compound; space group; functional; degree of transport spin polarisation [%]
MnFeHgTe4; Fd-3m; ML-r²SCAN+rVV10; 86